| Formula | Symmetry | System | Functional | Remark | Result |
|---|---|---|---|---|---|
| tetragonal CdAs2(100)/trigonal BaMg2Bi2(0001) interface | - | - | ML-r²SCAN+rVV10 with HSE06 band edges | - | valence offset (film less substrate) -0.76 eV |
| tetragonal MgGa2GeN4 | I-42m | - | ML-r2SCAN meta-GGA | - | electronic permittivity by r2SCAN 5.13 |
| cubic MgSc2Se4 (magnesium scandium selenide) | Fd-3m | magnesium-site aluminum | ML-HSE06 hybrid DFT | further charges may be stable | transition level above valence band (+1/0) 2.04 eV |
| tetragonal CaLaSn intermetallic | P4/nmm | - | ML-r2SCAN meta-GGA | - | estimated band gap 0.00 eV |